Rough figures, taken from calculations and perturbed at random.

Based on approximate r2SCAN (Ansatz, on VASP's structure, cutoff ev: 600), the change in n-type Schottky barrier height for As substituting for Si on the film side of the interface between Si and amorphous Ti0.50Si0.50 (sample 6, site 1, coordinated by 2 Ti and 4 Si) is estimated at -0.1 eV.
The predicted energy barrier for migration within the (0 0 1) plane for vacancy-mediated Fe diffusion on the Y sublattice in yttrium oxyfluoride (R-3m, rhombohedral, q = -3, unpaired electrons: 5), using approximate HSE06 hybrid DFT, is 2.67 eV.
Approximate HSE06 hybrid DFT puts the pairing energy (neutral defects, positive if bound) for N on As's site next to a vacancy of As in zinc-blende GaAs (F-43m) (remark: N_As–v_As can rearrange into a lower defect; v_As can rearrange into a lower defect) at about 0.5 eV.
With the approximate HSE06 hybrid DFT functional, the pairing energy (neutral defects, positive if bound) for the F_O–Mg_Ga complex in β-gallium oxide works out to 3.77 eV.
The E_seg (from bulk Si) for Cu_i at the Ge/Si(001) heterointerface (1.69×10¹⁴/cm²) (remark: another sort of site lies lower), according to approximate r2SCAN meta-GGA, is 0.0 eV.
What does approximate HSE06 hybrid DFT give for the metastable (0/-) acceptor level above the valence band of the Si_Y–V_O complex in cubic yttrium oxide? about 4.53 eV.
The approximate r2SCAN meta-GGA data give the energy of segregation to the interface from within GaAs for the F interstitial at the interface between GaAs and the Ge(001) substrate (1.55×10¹⁴/cm²) as about -0.27 eV.
If you need the pairing energy (neutral defects, positive if bound) for the La_Hf–V_O complex in zircon-type hafnium silicate, approximate HSE06 hybrid DFT gives 3.9 eV.
The approximate r2SCAN meta-GGA functional places the energy of segregation to the interface from within GaAs for substitutional Al on the Ga or In site at the In0.5Ga0.5P/GaAs(001) heterointerface (0.78×10¹⁴/cm²) at about -0.11 eV.
